According to ML-HSE06, a Sb_Ge center in Ac3KGeTe3 (R3m) (remark: further charges may be stable) has a (1-/0) thermodynamic transition level below the conduction band edge of 0.0 eV.

According to ML-r2SCAN+rVV10 and r2SCAN, Ag2SnSe2S (Cmc21) has a maximum effective transverse piezoelectric stress constant of a clamped thin film of 0.32 C/m2.